Rough figures, taken from calculations and perturbed at random

When a complex of substitutional Mg on the Hf sublattice and S at an O site in monoclinic HfO2 is calculated with approximate HSE06 (remark: Mg_Hf–S_O(+6) may not be converged; Mg_Hf–S_O(+4) may not be converged), the ε(+6/+4) above the valence band maximum is 0.09 eV. We ran approximate HSE06 on a complex of a C_O substitution and a vacant O site in corundum (Al2O3) (remark: the host may rearrange around C_O–v_O(-2)) and found that its position of the -1/-2 level above the VBM is 4.66 eV. When a complex of Ti at a Ga site and a vacant O site in β-Ga2O3 is calculated with approximate HSE06, the +1/0 level, VBM-referenced is 3.16 eV. When a vacancy of O next to interstitial H in monoclinic ZrO2 is calculated with approximate HSE06 (remark: the atom fills the vacancy), the location of ε(+3/+1) above the valence band edge is 1.67 eV.